SrZnF4 (space group Pmc21)
functional: ML-DD-r2SCANH with spin-orbit coupling
predicted bandgap energy: 10.3 eV

monoclinic Ba5Bi6O18 (space group No. 15)
functional: ML-HSE06
predicted bandgap energy: 0.0 eV

monoclinic strontium magnesium fluoride (space group No. 4)
functional: ML-HSE06
predicted bandgap energy: 9.2 eV

cubic tin tetrachloride (space group No. 215)
functional: ML-HSE06
predicted bandgap energy: 4.4 eV

triclinic Mg11Se4SrTe8 (space group No. 1)
functional: ML-HSEsol
predicted bandgap energy: 3.0 eV

monoclinic Br6Cs3K2Na (space group No. 12)
functional: ML-HSE06
predicted bandgap energy: 5.4 eV

monoclinic Ce2K3PaTe6 (space group No. 12)
functional: ML-HSE06
predicted bandgap energy: 1.0 eV

Ca4Ti4GeHf3O20 (space group P1)
functional: ML-HSE06
predicted bandgap energy: 4.6 eV

monoclinic Rb2SSeTe (space group No. 9)
functional: ML-DD-r2SCANH with spin-orbit coupling
predicted bandgap energy: 2.0 eV

monoclinic As4Cd12Hg3S18 (space group No. 6)
functional: ML-HSE06
predicted bandgap energy: 1.6 eV

Ca2Bi2SiO4(VO4)2 (space group P1)
functional: ML-HSE06
predicted bandgap energy: 4.1 eV

Ga2FePPd7Rh6 (space group R-3m)
functional: ML-HSE06
predicted bandgap energy: 0.0 eV